Approximate values: calculated results with some random noise added.

Method: approximate r2SCAN+rVV10 with HSE06 band edges; property: valence band lineup (film measured from the substrate); structure: Sb2TeSe2(0001)/Mg3Sb2(10-11); value: -1.3 eV.
For the segregation energy normalised per defect for the Σ3(112) grain boundary of molybdenum with solute C in interstice 1, the approximate LDA (Quantum ESPRESSO, on a learned potential's structure) value is -1.42 eV.
Note that the approximate r2SCAN migration barrier Em in the [0 0 1] direction for N migration by the interstitial mechanism in Ru (P63/mmc, hcp) is 1.41 eV.
For reference, the approximate r2SCAN strongest segregation energy for bromine in aluminum at 550 K is -1.96 eV.
According to approximate r2SCAN (Ansatz, on a learned potential's structure, grain ang: 16, mesh ang: 32, relaxed ang: 10), the segregation energy normalised per defect for the N-doped W Σ5(100) twist GB (interstitial site 2) equals -3.5 eV.
